Surrogate-model predictions (not calculations).

ML-r²SCAN gives Y2Ga2GeSi [P-6m2] a Poisson ratio (ν) of 0.251.
ML-r²SCAN predicts that Si6Ag3Sn31Te6Ir33 [P-3m1] has a dip reflectance of 41.8 %.